Surrogate-model predictions

According to estimated HSE06, the +2 state of vacancy-assisted Cd on Si sites (with V_Si) in SiC (4H) has a migration barrier of 4.81 eV.
According to ML-HSE06, zinc on the gallium site beside cadmium at a gallium site in wurtzite GaN (remark: shallow levels aren't counted) has an energy of the -1/-2 transition below the conduction band bottom of 1.97 eV.
At the surrogate HSE06 level, a single Al vacancy with the V_La defect as its nearest neighbour in rhombohedral LaAlO3 (remark: shallow levels aren't counted) shows a -4/-6 level relative to the VBM of 1.77 eV.
According to surrogate HSE06, W substituting for Hf adjacent to Se at a site normally held by O in monoclinic HfO2 (P21/c) (remark: shallow levels aren't counted) has a CBM-referenced depth of ε(+6/+4) of 4.89 eV.
According to ML-estimated HSE06, B on Ga's site next to interstitial O in beta-Ga2O3 (C2/m) has a reaction energy gain for B_Ga(0) + O_i(+1) → B_Ga–O_i(+1) of 0.93 eV.
According to ML-r2SCAN, La on the Si site paired with a Si vacancy carrying total charge 0 in silicon has a migration barrier of 2.88 eV.
At the estimated r2SCAN level, Cd_i with charge 0 in WSe2 (bulk 2H) shows a rate-limiting migration barrier of 1.17 eV.
At the ML-estimated HSE06 level, S substituting for O as a nearest neighbour of one P atom in place of a host Ga atom in InGaZnO4 (P2/m) (an ordered alloy) shows an energy gain upon P_Ga(+2) + S_O(+4) → P_Ga–S_O(+6) of -1.94 eV.
According to ML-estimated HSE06, substitutional Si on the Zn site in the first coordination shell of F at an interstitial site in B4 ZnO has a neutral-state association energy of 3 eV.
According to ML-predicted HSE06, carbon on the indium site paired with hafnium on the indium site in bixbyite In2O3 (remark: shallow levels aren't counted) has a position of the +3/+2 level above the VBM of 0.13 eV.
According to surrogate HSE06, a complex of a single S vacancy and Sn at a site normally held by Mo at nearest-neighbour separation in molybdenite (MoS2) (P63/mmc) has a stabilization energy of the pair in Sn_Mo(-2) + v_S(0) → Sn_Mo–v_S(-2) of 0.76 eV.
According to ML-predicted HSE06, Al on Si's site next to S on Si's site in zinc-blende SiGe (an ordered alloy) has a charge-neutral pair binding energy of 1.15 eV.
At the estimated HSE06 level, the Be_In-Nb_In complex in zinc-blende InP (F-43m) shows a binding energy with the Fermi level at the valence band's top of 0.54 eV.
According to ML-HSE06, Ge substituting B and migrating via a B vacancy, q = -2 in cubic BN has a migration barrier of 3.63 eV.
According to ML-estimated HSE06, the Cl_i-Cr_i complex in monoclinic ZrO2 has a binding energy (positive if they attract) (Cl_i(-1) + Cr_i(+1) → Cl_i–Cr_i(0)) of 0.71 eV.
According to surrogate HSE06, As in place of one O atom next to Ta on the Ce site in fluorite CeO2 has a reaction energy gain for As_O(-1) + Ta_Ce(+1) → As_O–Ta_Ce(0) of 1.26 eV.